Predictions of a model fitted to DFT

| compound | space group | method | heat of formation [eV atom⁻¹] |
|---|---|---|---|
| Co3BiN | #63 | ML-r2SCAN+rVV10 | 0.19 |